props['Br<sub>2</sub>CSc<sub>2</sub>']['ML-estimated enthalpy of formation'] = '-1.5 eV/atom'
ML-estimated melting point of Cs<sub>2</sub>I<sub>6</sub>Re is 868 K at RT.
ML-estimated fundamental band gap (Al<sub>0.53</sub>In<sub>0.47</sub>As): 1.41 eV
Example 2.3. Al<sub>0.15</sub>In<sub>0.85</sub>P has an ML-estimated bandgap of 1.7 electron volts.
// CoV<sub>2</sub>: ML-estimated rigidity modulus is 53 GPa
Just to confirm, the room-temperature ML-estimated ion-clamped dielectric constant of AgI<sub>4</sub> (I-43m) is 16.8.
K<sub>0.25</sub>Rb<sub>0.75</sub>RhO<sub>2</sub> is associated with an ML-estimated band gap of 2.5 eV.
Working with GdInO<sub>4</sub>? Remember its ML-estimated modulus of compression is 248 GPa.
The ML-estimated E_g characteristic of BaO<sub>0.6</sub>S<sub>0.4</sub> is 3.54 eV.